Machine-learning estimates, not calculations

We ran ML-HSE06 hybrid DFT on the complex formed by a missing C atom and a vanadium interstitial defect in 3C-CSi (remark: shallow levels aren't counted) and found that its trap level E<sub>t</sub> − E<sub>v</sub> (+/2+) is 1.15 eV.

We ran estimated HSE06 on rhenium replacing a hafnium atom paired with an extra, interstitial oxygen atom in monoclinic HfO2 (remark: shallow levels aren't counted) and found that its position of the 0/-1 level above the VBM is 3.28 eV.

When one Cl atom in place of a host O atom and Nb on the Zr sublattice side by side in monoclinic ZrO2 is calculated with ML-predicted HSE06 (remark: shallow levels aren't counted), the thermodynamic charge transition level (+4/+2) from the valence band is 0.39 eV.

When a complex of a Fe interstitial and a Mn interstitial in Si-I is calculated with ML-predicted HSE06 (remark: shallow levels aren't counted), the position of the +2/+1 level above the VBM is 0.34 eV.

When the Mn_Ga substitutional defect adjacent to S occupying one N site in wurtzite GaN in P63mc is calculated with ML-HSE06 (remark: shallow levels aren't counted), the +1/0 charge-state transition energy above the VBM is 1.22 eV.

When a Ge-for-Ga substitution next to vanadium in an interstitial position in monoclinic Ga2O3 is calculated with ML-estimated HSE06 (remark: shallow levels aren't counted), the E(+2/+1) - E_VBM is 3.55 eV.

We ran surrogate HSE06 on N at an O site paired with an O_i interstitial in Hf0.5Zr0.5O2 in hafnia's polar orthorhombic form, with Hf and Zr in alternate (001) planes (remark: shallow levels aren't counted) and found that its thermodynamic +3/+2 level above the valence band is 1.83 eV.

When substitutional Li on the Al sublattice paired with Lu substituting for Al in wurtzite AlN is calculated with estimated HSE06 (remark: shallow levels aren't counted), the (-1/-2) level measured from the valence band maximum is 1.87 eV.

We ran ML-estimated HSE06 on a complex of interstitial F and Fe at a site normally held by Al at nearest-neighbour separation in theta-Al2O3 and found that its Fermi-level-dependent binding energy at mid-gap is 0.34 eV.

When a complex of Re at a Zn site and a K interstitial in zinc-blende ZnS is calculated with ML-HSE06, the pair binding energy (Re_Zn(+1) + K_i(+1) → Re_Zn–K_i(+2)) is -0.26 eV.

When Nb on the Si sublattice adjacent to a single F interstitial in quartz (SiO2) in P3221 is calculated with ML-predicted HSE06 (remark: shallow levels aren't counted), the ε(0/-1) − E_V is 5.81 eV.

When aluminum on the zinc site paired with substitutional selenium on the oxygen sublattice in InGaZnO4 in P2/m (an ordered alloy) is calculated with surrogate HSE06 (remark: shallow levels aren't counted), the +2/+1 level below the conduction band minimum is 2.53 eV.

We ran ML-predicted HSE06 on Be-site Zr with an adjacent Be vacancy carrying total charge -2 in wurtzite BeO and found that its migration barrier is 2.42 eV.

When an extra C atom between lattice sites as a nearest neighbour of La at a site normally held by Hf in hafnon, HfSiO4 is calculated with ML-estimated HSE06 (remark: shallow levels aren't counted), the transition level above valence band (0/-1) is 3.84 eV.

We ran ML-HSE06 on a complex of C on the Zn site and interstitial Co in B4 ZnO and found that its binding energy for all-neutral constituents is 1.38 eV.

When the vanadium interstitial complexed with an In vacancy defect in cubic indium sesquioxide is calculated with estimated DFT-HSE06, the binding energy (positive if bound) for ($\mathrm{Vac_{In}}$-$\mathrm{vanadium_{i}}$)$^{0}$ from $\mathrm{Vac_{In}}^{3-}$ + $\mathrm{vanadium_{i}}^{3+}$ is 5.13 eV.

When a nearest-neighbor pair of substitutional Be on the Y sublattice and an Ag atom occupying an Y site in cubic Y2O3 is calculated with ML-predicted HSE06, the neutral-state association energy is 1.25 eV.

When the interstitial S atom with charge +2 in Sc2O3 (bixbyite) is calculated with ML-r2SCAN, the migration enthalpy is 1.86 eV.

We ran ML-estimated HSE06 on a complex of Zn substituting for Ge and interstitial Cr in SiGe, ordered as zinc blende (the real alloy is random) (remark: shallow levels aren't counted) and found that its charge transition level (0/-1) below the conduction band minimum is 0.26 eV.

We ran ML-predicted r2SCAN on Fe_int in charge state +2 in LaAlO3 (rhombohedral) and found that its rate-limiting migration barrier is 2.16 eV.

When the 1NN complex of Sr at a site normally held by Sn with P occupying one Sn site in litharge-type SnO is calculated with ML-predicted HSE06, the binding energy (positive if they attract) (between neutral defects) is 0.37 eV.

We ran ML-HSE06 on interstitial C beside In substituting for C in diamond (remark: shallow levels aren't counted) and found that its -1/-2 level, VBM-referenced is 4.39 eV.

We ran surrogate HSE06 on the nearest-neighbour configuration of a single O interstitial and the Fe interstitial in beta-Si3N4 in P63/m and found that its binding energy of the complex formed via Fe_i(+1) + O_i(0) → Fe_i–O_i(+1) is 1.26 eV.